| crystal | symmetry | functional | electronic part of the relative permittivity at the r²SCAN level |
|---|---|---|---|
| Ba4SrMgW2N8 | Pmn21 | ML-r2SCAN | 5.2 |
| rhombohedral Ga1 Li3 O3 | R3̄, #148 | ML-r2SCAN | 3.1 |